Estimated by a model fitted to DFT

{"formula": "monoclinic HfO2", "case": "Na at a Hf site next to substitutional Na on the Hf sublattice", "xc": "ML-HSE06", "binding energy of the neutral pair [eV]": 1.2}